Estimates only: a machine-learned model predicted what each named method would give, and no value below is a calculation or measurement. Some random noise has been added.

Within the estimated HSE06 approximation, the binding energy of the complex (neutral defects, > 0 is attractive) for an interstitial nitrogen atom adjacent to a palladium-for-silicon substitution in alpha-quartz SiO2 takes the value 3.3 eV.
For reference, the estimated HSE06 binding energy for neutral defects (positive means attraction) for C on O's site next to Ge on Y's site in cubic Y2O3 (Ia-3) is about 4.52 eV.
Estimated segregation energy per atom (most stable interface position minus a position inside the semiconductor) for the Ba (bcc)/Si(001) heterointerface hosting a single tantalum interstitial (remark: an idealized interface) (estimated r²SCAN): -0.4 eV.
The value we adopt for the estimated HSE06 pair binding energy (neutral pair from neutral constituents, positive means attraction) of the Sc–Mn complex (Sc_Ge–Mn_Ge) in tetragonal germanium oxide is 0.88 eV.
Evaluating the impurity-modified work of separation for the In(101)/B-terminated VB2(0001) interface with 0.43 ML of hydrogen (remark: not checked against measurements) with estimated r²SCAN gives 0.51 J/m2.
Q: What is the estimated r²SCAN dopant segregation energy (best interface site relative to the semiconductor interior, negative if the interface is preferred) for the sodium interstitial at the interface of TiIr (relaxed from COD 1523519) on Si(110) (remark: an idealized interface)? A: -1.1 eV.
For the vacancy-centred SiP3V cluster in diamond-cubic Ge, the cluster binding energy (isolated neutral vacancy and dopants minus the neutral cluster) at the estimated HSE06 level of theory is 4.2 eV.
At the estimated HSE06 level, the binding energy of the complex (neutral defects, positive = bound) for Ta at a substitutional site next to Ba at a substitutional site in diamond-cubic germanium (No. 227) is 3.10 eV.
For Si containing the scandium interstitial attached to a monovacancy with four As substituted in its first shell, the attachment energy (one extra neutral interstitial joining a neutral cluster, positive if bound) at the estimated HSE06 level of theory is about 2.29 eV.
The value we adopt for the estimated HSE06 complex binding energy (neutral defects, positive if bound) of a defect pair of vanadium at an interstitial site and Al at an interstitial site in ZnO is about 0.0 eV.
Note that the estimated HSE06 E_bind (positive if bound) for neutral defects for the (Cr_i + Se_As) complex in zinc-blende aluminum arsenide (F-43m) is -0.1 eV.
The binding energy (positive if they attract) (between neutral defects) for a defect pair of a bismuth atom occupying an oxygen lattice site and a nitrogen atom occupying an oxygen lattice site in anatase TiO₂ (I4₁/amd), according to estimated HSE06, is 1.7 eV.
Question: For an O monovacancy neighboring an interstitial Pd atom in rutile (titania), what is the binding energy (positive if they attract) (between neutral defects) in estimated HSE06? Answer: 1.66 eV.
Estimated HSE06 predicts the binding energy (positive if they attract) (between neutral defects) for Br incorporated on the O sublattice paired with Se incorporated on the O sublattice in hexagonal La₂O₃ (P3̄m1) to be about -0.9 eV.
Estimated HSE06 puts the pairing energy (neutral defects, isolated defects minus complex) for a bismuth atom occupying an oxygen lattice site neighboring a copper interstitial in ceria (CeO2) (Fm-3m) at 2.4 eV.
For a system consisting of Sn(100) on NbO(110) with 3/4 ML of boron where the two meet (remark: this method has passed no lab check, and failed one on pairs that react), the estimated r2SCAN+rVV10 film-substrate work of separation (including relaxation, with the impurity remaining on the surface where it is more stable) is about 1.6 J/m2.
Next is H on the O site adjacent to a Mo interstitial defect in cubic Y2O3 (Ia-3), where estimated HSE06 puts the binding energy (positive if they attract) (between neutral defects) at about 2.7 eV.
Based on estimated HSE06, the complex binding energy for neutral defects (energy cost of separating the pair) for the Te-P pair (Te_Ge–P_Ge) in diamond-cubic germanium (Fd3̄m) is estimated at 1.1 eV.
